According to ML-r2SCAN, Pd2Sn17Ga3V12Sr4 (#164) has an unscreened plasma frequency of 1.71 eV.

At the ML-r2SCAN with HSE06 band edges level, NbPd3 on InP(110) (remark: this method failed a lab check) shows an n-type barrier height of 0.34 eV.

At the ML-r2SCAN with HSE06 band edges level, a vacancy on the Sr sublattice (V(Sr)) in SrCN2 (#166) (in the growth that favours it most) (remark: further charges may be stable) shows a formation energy (EF = Eg/2) of 4.12 eV.

At the ML-r2SCAN level, Ni2TmPS (#139) shows a G of 67 GPa.

At the ML-r2SCAN level, the yttrium nickel boride YNiB4 (#139) shows an intrinsic resistivity at 300 K of 35.5 μΩ cm.

At the ML-r2SCAN level, a NbS contact to SiGe(001) shows a specific interface energy γi of 0.54 J m-2.

According to ML-r2SCAN with HSE06 band edges, Ni on Pb's site in Ca2Pb (Pnma) (remark: further charges may be stable) has an E(0/-) - E_VBM of 0.06 eV.

At the ML-r2SCAN level, Sr6CaZnAuN3 (P4/mmm) shows an intrinsic resistivity at 300 K of 68 μΩ cm.